compound; space group; theory; result
Ba2GeMn; R3m, No. 160; ML-r2SCAN+rVV10; P-wave velocity V_P 2.45 km s⁻¹
Zr5IrSn3; P63/mcm; ML-DFT-r2SCAN; solar absorptance α_s (opaque) 46.1 %